Predictions of a model fitted to DFT for known or invented materials (not calculations)

| Crystal | Theory | Remark | Result |
|---|---|---|---|
| MoSi2 on CdS(10-10) | ML-r2SCAN | - | interfacial energy 1.9 J/m2 |
| La2O3-Y2O3 glass (molar ratio 73:27) | ML-r2SCAN+rVV10 | a learned potential made the glass | volumetric mass density 5.9 g/cc |